Na3Cs9B4As4P4 [Cc] by ML-r²SCAN+rVV10 and r²SCAN → elastic constant (C33) 29 GPa
Sn4Y3Ba3 [Amm2] by ML-r²SCAN → elastic constant (C33) 71 GPa
V2MgBaNa2O8 [P-3] by ML-r²SCAN+U → elastic constant (C33) 138 GPa
Ba2HoGaS5 [Cmc21] by ML-r²SCAN+rVV10 → elastic constant (C33) 67 GPa
WVZn2O6 [P1] by ML-r²SCAN+U → elastic constant (C33) 289 GPa
Ca4NS5 [C2/m] by ML-r²SCAN → elastic constant (C33) 84 GPa
Al2Sr3N4 [C2/c] by ML-r²SCAN → elastic constant (C33) 181 GPa
Au2PtSc4Ge [R-3m] by ML-r²SCAN → elastic constant (C33) 181 GPa